Compound, Theory, Interfacial energy [J/m²]
PtSn4 in contact with c-BN(001), ML-r2SCAN, 4.66